Neural-network predictions for possibly hypothetical materials (not simulated directly):

When PtHg7As16 (P-1) is calculated with ML-HSE06, the estimated band-gap energy is 0.00 eV.